1. Si6O8S3 in P3m1: ML-TASK estimated band gap 4.95 eV
2. YCuAl in P-62m: ML-r2SCAN meta-GGA estimated band gap 0.00 eV
3. V2Zr in Fd-3m, neutral Zr monovacancy, Zr-rich: ML-r2SCAN meta-GGA defect formation energy 3.67 eV
4. interface of InGaSb (62.5% In) with In0.125Al0.125Ga0.75Sb, (001) orientation, at the in-plane lattice constant of GaSb: ML-HSE06+SOC (remark: this method failed a lab check) hole barrier from the first layer into the second 0.21 eV